crystal	symmetry	system	functional	C$_V$ [MJ/(m³ K)]
BiScTe$_3$	P2$_1$/m	at 300 K	ML-r2SCAN+rVV10	1.20
HfAl$_{14}$CN$_{16}$	P6$_3$/mmc	at 300 K	ML-r²SCAN	2.54
KIn$_2$CuS$_4$	Cmcm	at 300 K	ML-r²SCAN	1.77
La$_4$N$_2$Se$_3$	C2/m	at 300 K	ML-r2SCAN+rVV10	1.45
HfRuTe	F$\bar{4}$3m	at 300 K	ML-r²SCAN	1.94
SrBa$_2$O$_3$(O$_2$)	Pmmn	at 300 K	ML-r2SCAN+U	2.11
BaCuCrS3	P21/m	at 300 K	ML-r2SCAN+rVV10	1.86
Ti2GeO6	C2/m	at 300 K	ML-r2SCAN+rVV10	2.82
Cu$_2$Al$_2$SeS$_3$	C2	at 300 K	ML-r²SCAN	1.90
Tb$_2$TeS$_2$	P$\bar{1}$	at 300 K	ML-r²SCAN	1.35
CuZnO$_2$	I$\bar{4}$2d	at 300 K	ML-r²SCAN	3.00
CaNi$_2$O$_3$(O$_2$)	Pmmn	at 300 K	ML-r2SCAN+U	2.54
LiY$_3$TcO$_6$	R$\bar{3}$c	at 300 K	ML-r²SCAN	2.71
La$_2$Co$_3$O$_8$	Aea2	at 300 K	ML-r2SCAN+U	2.58
InAl3P4	P-43m	at 300 K	ML-r²SCAN	1.61
NaBaF$_3$	Pnma	at 300 K	ML-r²SCAN	2.36
Sn2Se3O	Pm	at 300 K	ML-r2SCAN+rVV10	1.63
K$_4$YAc$_3$O$_8$	R$\bar{3}$m	at 300 K	ML-r²SCAN	1.96
Sr$_2$BaAlO$_4$F	Fmmm	at 300 K	ML-r²SCAN	2.31
SiSnS4	Ima2	at 300 K	ML-r²SCAN	1.48
CaLa$_2$O$_4$	Fd$\bar{3}$m	at 300 K	ML-r²SCAN	1.92
DyAlO3	Pnma	at 300 K	ML-r2SCAN+U	2.96
La4N2O3	C2/m	at 300 K	ML-r2SCAN+rVV10	1.88
HfF$_2$S	R3m	at 300 K	ML-r²SCAN	2.32
K$_2$B$_2$S$_7$	C2/c	at 300 K	ML-r²SCAN	1.45
CaTe2	I4/mcm	at 300 K	ML-r2SCAN+rVV10	1.30
Ba$_6$InSc(BO$_3$)$_6$	R$\bar{3}$	at 300 K	ML-r²SCAN	2.11
Ba$_2$InFeS$_5$	Pnma	at 300 K	ML-r2SCAN+rVV10	1.49
CuMgZnS3	Cm	at 300 K	ML-r²SCAN	1.87
Sc$_3$Si$_9$B$_{36}$C	R3m	at 300 K	ML-r²SCAN	2.27
NdP$_5$	P2$_1$/m	at 300 K	ML-r²SCAN	1.64
MgHf$_4$(PO$_4$)$_6$	R$\bar{3}$	at 300 K	ML-r2SCAN+U	2.00